Surrogate-model predictions

When P-3c1 Mg4Ta2O9(0001) on P-3m1 CaCd2As2(0001) is calculated with surrogate r²SCAN+rVV10, the work of separation per unit area is 0.79 J m⁻².
When cubic ScB12 (110) deposited on tetragonal V8N (100) is calculated with surrogate r²SCAN+rVV10, the work of separation per unit area is 6.04 J m⁻².
We ran surrogate r²SCAN+rVV10 on a film of Sb (0001) on Mo2B (101) (remark: this method has passed no lab check, and failed one on pairs that react) and found that its interface separation energy is 2.33 J m⁻².
When Pm-3m TaIr3(111) on Fd-3m YPt2(111) is calculated with surrogate r²SCAN+rVV10, the work of separation per unit area is 4.48 J m⁻².